Surrogate-model predictions for possibly hypothetical materials (not first-principles results)

- a-HfO2 covered by Bi3Lu, with 7 interfacial O atoms per nm²: ML-r2SCAN (remark: a learned potential made the glass) unrelaxed work of separation 3.73 J m-2
- a-HfSiO4 covered by VZr: ML-r2SCAN (remark: a learned potential made the glass) unrelaxed work of separation 2.76 J m-2
- a-HfO2 covered by crystalline AuRu, with 2 interfacial O atoms per nm²: ML-r2SCAN (remark: a learned potential made the glass) unrelaxed work of separation 1.74 J m-2
- crystalline Mo3VN4 on amorphous SiO2: ML-r2SCAN (remark: a learned potential made the glass) unrelaxed work of separation 0.79 J m-2
- Sn3W on amorphous HfO2: ML-r2SCAN (remark: a learned potential made the glass) unrelaxed work of separation 0.48 J m-2
- a-Al2O3 covered by Cr3Ag: ML-r2SCAN (remark: a learned potential made the glass) unrelaxed work of separation 0.92 J m-2
- a-Al2O3 covered by crystalline Ti3HfN4, with 4.5 interfacial O atoms per nm²: ML-r2SCAN (remark: a learned potential made the glass) unrelaxed work of separation 4.09 J m-2
- a-SiO2 covered by Ru3Sc: ML-r2SCAN (remark: a learned potential made the glass) unrelaxed work of separation 2.12 J m-2
- Si3In on amorphous Al2O3: ML-r2SCAN (remark: a learned potential made the glass) unrelaxed work of separation 1.18 J m-2
- a-HfO2 covered by Al3Lu: ML-r2SCAN (remark: a learned potential made the glass) unrelaxed work of separation 2.34 J m-2
- a-HfO2 covered by Si3Cr: ML-r2SCAN (remark: a learned potential made the glass) unrelaxed work of separation 1.77 J m-2
- a-Al2O3 covered by CaNi, with 4.5 interfacial O atoms per nm²: ML-r2SCAN (remark: a learned potential made the glass) unrelaxed work of separation 2.40 J m-2
- a-ZrO2 covered by crystalline HfN, with 4.5 interfacial O atoms per nm²: ML-r2SCAN (remark: a learned potential made the glass) unrelaxed work of separation 5.53 J m-2
- a-ZrO2 covered by crystalline AlTaC2: ML-r2SCAN (remark: a learned potential made the glass) unrelaxed work of separation 2.14 J m-2
- a-HfO2 covered by crystalline Mo3WC4: ML-r2SCAN (remark: a learned potential made the glass) unrelaxed work of separation 1.39 J m-2
- Rh3Hf on amorphous ZrO2: ML-r2SCAN (remark: a learned potential made the glass) unrelaxed work of separation 2.61 J m-2
- a-HfSiO4 covered by Re3V: ML-r2SCAN (remark: a learned potential made the glass) unrelaxed work of separation 1.86 J m-2
- a-Al2O3 covered by Sb3Ni: ML-r2SCAN (remark: a learned potential made the glass) unrelaxed work of separation 0.21 J m-2
- Ni3Al on amorphous ZrO2 with 4.5 O/nm² between them: ML-r2SCAN (remark: a learned potential made the glass) unrelaxed work of separation 3.42 J m-2
- a-Al2O3 covered by Ag3La: ML-r2SCAN (remark: a learned potential made the glass) unrelaxed work of separation 1.97 J m-2
- a-Al2O3 covered by ReNb: ML-r2SCAN (remark: a learned potential made the glass) unrelaxed work of separation 2.70 J m-2
- Fe3W on amorphous HfO2: ML-r2SCAN (remark: a learned potential made the glass) unrelaxed work of separation 2.55 J m-2
- IrSi3 on amorphous HfO2: ML-r2SCAN (remark: a learned potential made the glass) unrelaxed work of separation 2.16 J m-2
- AlSr on amorphous SiO2: ML-r2SCAN (remark: a learned potential made the glass) unrelaxed work of separation 2.20 J m-2
- largely disordered Ir3Mg on amorphous HfO2 with 4.5 O/nm² between them: ML-r2SCAN (remark: a learned potential made the glass) unrelaxed work of separation 3.40 J m-2
- Ca on amorphous Al2O3: ML-r2SCAN (remark: a learned potential made the glass) unrelaxed work of separation 2.82 J m-2
- Sc3Ba on amorphous HfO2 with 7 O/nm² between them: ML-r2SCAN (remark: a learned potential made the glass) unrelaxed work of separation 3.16 J m-2
- a-Al2O3 covered by Al3V: ML-r2SCAN (remark: a learned potential made the glass) unrelaxed work of separation 1.41 J m-2
- a-ZrO2 covered by crystalline Mo3Hf: ML-r2SCAN (remark: a learned potential made the glass) unrelaxed work of separation 3.47 J m-2
- a-HfO2 covered by Ta3Ca, with 7 interfacial O atoms per nm²: ML-r2SCAN (remark: a learned potential made the glass) unrelaxed work of separation 2.81 J m-2
- crystalline Pd on amorphous Al2O3: ML-r2SCAN (remark: a learned potential made the glass) unrelaxed work of separation 0.98 J m-2
- a-ZrO2 covered by Fe3Nb: ML-r2SCAN (remark: a learned potential made the glass) unrelaxed work of separation 2.93 J m-2